Estimated by a model fitted to DFT

formula  case  theory  migration barrier [eV]
GaN  Reᵢ diffusion, q=+3  ML-HSE06 hybrid DFT  1.54